Surrogate-model predictions for materials that may not exist.

- monoclinic Ca3OTe2 (C2/c): ML-r²SCAN+rVV10 effective hole mass 0.79 m_e
- tetragonal MnNi4 (I4/m): ML-r2SCAN intraband plasma energy at the r2SCAN level 5.05 eV